Estimates for ideal, clean interfaces

Nb$_{5}$B$_{6}$ (010) (Cmmm)/ZrN (100) (Fm-3m) was studied in surrogate r²SCAN+rVV10, where its ideal work of separation equals 5.53 J/m^2.
Within surrogate r²SCAN+rVV10, YGe$_{3}$ (001) (Cmcm)/Cr (111) (Im-3m) is found to have an ideal work of separation of 3.21 J/m^2.
Within surrogate r²SCAN+rVV10, Rb$_{2}$O (100) (Fm-3m)/NaErS$_{2}$ (0001) (R-3m) is found to have an ideal work of separation of 0.89 J/m^2.
Within surrogate r²SCAN+rVV10, Ta$_{3}$B$_{2}$ (100) (P4/mbm)/SiC$_{2}$N$_{4}$ (110) (Pn-3m) (remark: this method failed a lab check: work of separation) is found to have an ideal work of separation of 1.18 J/m^2.
P-3m1 TiTe2(0001) on R-3 ZnPdF6(12-32) was studied in surrogate r²SCAN+rVV10 (remark: this method failed a lab check: work of separation), where its ideal work of separation equals 0.48 J/m^2.
Zr$_{3}$AlN (001) (Cmcm)/RuAl (100) (Pm-3m) was studied in surrogate r²SCAN+rVV10, where its ideal work of separation equals 5.63 J/m^2.
Pd (111) (Fm-3m)/IrSi (011) (Pnma) was studied in surrogate r²SCAN+rVV10, where its ideal work of separation equals 3.69 J/m^2.
Pm-3m FeCo(110) on C2 BaTi2O5(10-1) was studied in surrogate r²SCAN+rVV10 (remark: this method failed a lab check: work of separation), where its ideal work of separation equals 1.47 J/m^2.
AlAs (100) (F-43m)/CaF$_{2}$ (110) (Fm-3m) was studied in surrogate r²SCAN+rVV10, where its ideal work of separation equals 1.18 J/m^2.
Within surrogate r²SCAN+rVV10, In (001) (I4/mmm)/Sr$_{2}$Ta$_{2}$O$_{7}$ (010) (Cmcm) (remark: this method failed a lab check: work of separation) is found to have an ideal work of separation of 0.44 J/m^2.
Within surrogate r²SCAN+rVV10, W (111) (Pm-3n)/Nb$_{3}$Au (111) (Pm-3n) is found to have an ideal work of separation of 6.08 J/m^2.
Ti$_{9}$Se$_{2}$ (100) (Pbam)/Pr$_{2}$O$_{2}$S (0001) (P-3m1) was studied in surrogate r²SCAN+rVV10 (remark: this method failed a lab check: work of separation), where its ideal work of separation equals 1.81 J/m^2.
Within surrogate r²SCAN+rVV10, BaZrO$_{3}$ (100) (Pm-3m)/PbSe (100) (Fm-3m) is found to have an ideal work of separation of 1.11 J/m^2.
Ni$_{3}$Sn$_{4}$ (001) (C2/m)/SiSe$_{2}$ (110) (Ibam) was studied in surrogate r²SCAN+rVV10 (remark: this method failed a lab check: work of separation), where its ideal work of separation equals 0.41 J/m^2.
Within surrogate r²SCAN+rVV10, Au (111) (Fm-3m)/CoGa$_{3}$ (111) (P4$_{2}$/mnm) is found to have an ideal work of separation of 2.31 J/m^2.
P63/mmc Co(10-10) on Cmcm VB(010) was studied in surrogate r²SCAN+rVV10, where its ideal work of separation equals 5.55 J/m^2.
Within surrogate r²SCAN+rVV10, Fe$_{3}$Al$_{2}$Si$_{4}$ (001) (Cmcm)/AuZn (110) (Pm-3m) is found to have an ideal work of separation of 2.74 J/m^2.
BN (110) (F-43m)/GaF$_{3}$ (01-12) (R-3c) was studied in surrogate r²SCAN+rVV10, where its ideal work of separation equals 0.8 J/m^2.
Within surrogate r²SCAN+rVV10, NbPd$_{3}$ (001) (I4/mmm)/TiB (101) (Pnma) is found to have an ideal work of separation of 4.34 J/m^2.
Within surrogate r²SCAN+rVV10, Pm-3m MgAg(100) on Pna21 ZnGeN2(010) (remark: this method failed a lab check: work of separation) is found to have an ideal work of separation of 2.06 J/m^2.
Within surrogate r²SCAN+rVV10, Na (100) (Im-3m)/RbN$_{3}$ (001) (I4/mcm) (remark: this method failed a lab check: work of separation) is found to have an ideal work of separation of 0.43 J/m^2.
NbP (103) (I4$_{1}$md)/TaN (10-10) (P-62m) was studied in surrogate r²SCAN+rVV10, where its ideal work of separation equals 3.08 J/m^2.
Sr-terminated SrMoO$_{3}$ (001) (cubic perovskite structure) covered by Al (111) was studied in surrogate r²SCAN+rVV10 (remark: this method has passed no lab check, and failed one on pairs that react), where its ideal work of separation equals 1.03 J/m^2.
Within surrogate r²SCAN+rVV10, Ta-terminated Ta$_{2}$N (0001) (ε-Fe2N structure) covered by Sc (0001) (remark: this method has passed no lab check, and failed one on pairs that react) is found to have an ideal work of separation of 3.94 J/m^2.